Crystal & Space group & Theory & Shear elastic modulus [GPa] \\
\hline
Ba$_{2}$SnTe$_{4}$ & Ama2 & ML-r2SCAN & 10.3 \\
Ni2ZnGe & Fm-3m & ML-r2SCAN & 38.0 \\